Q: What does ML-r²SCAN give for Hf3PdAs (Cmcm)?
A: The resistivity at 300 K is 63 μΩ cm.

Q: What does ML-PBEsol give for hexagonal YAl$_{12}$ (P6$_3$/m, #176)?
A: The resistivity at 300 K is 11.9 μΩ cm.

Task: estimate the ML-PBEsol result for monoclinic YHfSc$_{20}$Ga$_3$As$_{10}$ (P2, #3).
Answer: resistivity at 300 K 132 μΩ cm

Q: What does ML-r²SCAN give for Mg3Ir2 (R-3)?
A: The resistivity at 300 K is 37.0 μΩ cm.

Q: What does ML-PBEsol give for tetragonal RuRhGe$_3$ (P$\bar{4}$c2, #116)?
A: The resistivity at 300 K is 79 μΩ cm.

Task: estimate the ML-r²SCAN result for hexagonal MgNi$_2$ (P6$_3$/mmc, #194).
Answer: resistivity at 300 K 13.2 μΩ cm

Q: What does ML-r²SCAN give for monoclinic K$_3$In$_4$Bi$_4$ (C2/m, #12)?
A: The resistivity at 300 K is 171 μΩ cm.

Task: estimate the ML-r²SCAN result for Ti4PdP6 (P-6m2).
Answer: resistivity at 300 K 58 μΩ cm

Q: What does ML-PBEsol with spin–orbit coupling give for YCo (P4/nmm)?
A: The resistivity at 300 K is 38.8 μΩ cm.

Task: estimate the ML-PBEsol result for monoclinic AgCu$_3$Bi$_8$ (P2/m, #10).
Answer: resistivity at 300 K 25.3 μΩ cm

Task: estimate the ML-r²SCAN result for trigonal Zr$_3$C$_2$Br$_2$ (P$\bar{3}$m1, #164).
Answer: resistivity at 300 K 47 μΩ cm

Task: estimate the ML-r²SCAN result for orthorhombic La$_3$SeAu$_2$ (Immm, #71).
Answer: resistivity at 300 K 68 μΩ cm

Task: estimate the ML-r²SCAN result for hexagonal Lu$_2$ReFe$_3$ (P6$_3$/mmc, #194).
Answer: resistivity at 300 K 69 μΩ cm

Q: What does ML-r²SCAN give for trigonal Zr$_2$ZnCuGePC$_2$ (P3m1, #156)?
A: The resistivity at 300 K is 30.0 μΩ cm.

Q: What does ML-r²SCAN give for Ti7Ge (Pm-3)?
A: The resistivity at 300 K is 146 μΩ cm.

Task: estimate the ML-PBEsol with spin–orbit coupling result for tetragonal CaSc$_2$ (P4/nmm, #129).
Answer: resistivity at 300 K 78 μΩ cm

Task: estimate the ML-PBEsol with spin–orbit coupling result for orthorhombic Be$_3$Ga$_2$Pt$_3$ (Pmmn, #59).
Answer: resistivity at 300 K 20.1 μΩ cm

Task: estimate the ML-r²SCAN result for PdGeAs (P213).
Answer: resistivity at 300 K 37.5 μΩ cm

Q: What does ML-r²SCAN give for Zr12Nb4Si3C2 (Amm2)?
A: The resistivity at 300 K is 129 μΩ cm.

Q: What does ML-r²SCAN give for tetragonal Y$_6$Mg$_4$Ni$_5$N$_5$ (I$\bar{4}$m2, #119)?
A: The resistivity at 300 K is 32.1 μΩ cm.

Task: estimate the ML-r²SCAN result for orthorhombic Hf$_3$Ti$_3$MoRhC$_5$ (Cmmm, #65).
Answer: resistivity at 300 K 34.4 μΩ cm

Task: estimate the ML-r²SCAN result for hexagonal Ge$_4$In$_3$ (P6/mmm, #191).
Answer: resistivity at 300 K 20.2 μΩ cm

Q: What does ML-PBEsol with spin–orbit coupling give for MgMnSb (F-43m)?
A: The resistivity at 300 K is 40.0 μΩ cm.

Task: estimate the ML-r²SCAN result for cubic Co$_2$AlS$_4$ (Fd$\bar{3}$m, #227).
Answer: resistivity at 300 K 77 μΩ cm